ZnAl2Se4 (zinc aluminum selenide) (R-3m), interstitial Se, under the most favorable growth conditions for the defect by ML-r2SCAN+rVV10 with HSE06 band edges (remark: further charges may be stable) => midgap formation energy 1.5 eV
a-(ZrO2)0.649(La2O3)0.311(Ta2O5)0.041 by ML-r2SCAN (remark: a learned potential made the glass) => zero-frequency dielectric constant 25
K2Ce(PO4)2 (I41/amd) by ML-r2SCAN => electronic contribution to the dielectric constant 3.2
K12OS5 (P-62m) by ML-HSE06 => predicted Eg 2.8 eV
KScGa2Ag2TeSe5 (P-1) by ML-r2SCAN+rVV10 => incompressibility 34 GPa
MgZn3Se4 (P-43m), Zn vacancy migration, ion charge: 2, path: the easiest by ML-r2SCAN on a learned potential's paths => migration energy 1.1 eV
AlSb0.5P0.5/In0.25Al0.75As0.5625Sb0.4375 heterojunction on a (001) InP substrate by ML-HSE06 + SOC (remark: this method failed a lab check) => valence band offset Ev(AlP0.5Sb0.5) − Ev(In0.25Al0.75As0.5625Sb0.4375) -0.2 eV
monolayer Sb2Te3 contacted by Ca2N by ML-r2SCAN+rVV10 => work of separation without relaxation 2.0 J/m²
W15IrB16 (Cmcm) by ML-r2SCAN => incompressibility 361 GPa
P-3m1 SrMg2N2(10-11) on R-3m CuInO2(01-12) by ML-r2SCAN+rVV10 with HSE06 band edges => valence band offset Ev(SrMg2N2) − Ev(CuInO2) 0.5 eV
CuPtSbS3 (P212121), interstitial Cu, in the growth that favours it most by ML-r2SCAN with HSE06 band edges (remark: further charges may be stable) => midgap formation energy 0.9 eV
ZnCrAs3O7 (C2/c) by ML-r2SCAN+U => effective hole mass 6 mₑ